# Neural-network predictions

## rhombohedral HfPd4SnZn2 (space group No. 166)
ML-DFT-r2SCAN results
mean interband ε″ (800–2500 nm): 29.8

## tetragonal Ca2CdPt (space group No. 123)
ML-DFT-r2SCAN results
mean interband ε″ (800–2500 nm): 19.9

## trigonal AlCu4Hf2Zn (space group No. 164)
ML-DFT-r2SCAN results
mean interband ε″ (800–2500 nm): 23.6

## monoclinic LaPdSn (space group No. 12)
ML-DFT-r2SCAN results
mean interband ε″ (800–2500 nm): 24.9

## tetragonal As3CaPd18Pt3Sn2 (space group No. 99)
ML-DFT-r2SCAN results
mean interband ε″ (800–2500 nm): 49.8

## monoclinic Ag5Er5In2Si3 (space group No. 12)
ML-DFT-r2SCAN results
mean interband ε″ (800–2500 nm): 25.3

## orthorhombic Cu3Ga8Y3 (space group No. 71)
ML-DFT-r2SCAN results
mean interband ε″ (800–2500 nm): 42.9

## monoclinic Au5Sb2Zn2 (space group No. 12)
ML-r2SCAN+rVV10 results
mean interband ε″ (800–2500 nm): 54.8